# Properties predicted by machine learning for possibly hypothetical materials

Q: What does ML-r²SCAN, quasi-harmonic to first order give for monoclinic Sc₈Cs₆O₁₅ [C2/m, #12]?
A: The mean linear thermal expansion at 300 K by r2SCAN is 10.4 10⁻⁶/K.

Task: estimate the ML-r²SCAN, quasi-harmonic to first order result for cubic Y₃GeN [Pm3̄m, #221].
Answer: mean linear thermal expansion at 300 K by r2SCAN 11.1 10⁻⁶/K

Task: estimate the ML-r²SCAN, quasi-harmonic to first order result for tetragonal V₅TaHf₄ [I4/m, #87].
Answer: mean linear thermal expansion at 300 K by r2SCAN 7.9 10⁻⁶/K

Q: What does ML-r²SCAN, quasi-harmonic to first order give for rhombohedral Ga₂AuLi₄ [R3̄m, #166]?
A: The mean linear thermal expansion at 300 K by r2SCAN is 28.3 10⁻⁶/K.